Crystal & Method & Remark & Unrelaxed interfacial separation energy per unit area [J/m^2] \\
\hline
crystalline Mn3TaN4 on an a-HfO2 substrate, with 7 O/nm² at the interface & ML-r2SCAN & a learned potential made the glass & 3.49 \\
AlTa on an a-SiO2 substrate & ML-r2SCAN & a learned potential made the glass & 1.00 \\